Estimates for ideal, clean interfaces

CoAl (100) on top of Ni3Se2 (10-11)
functional: estimated r²SCAN+rVV10
work of separation per unit area: 3.16 J/m^2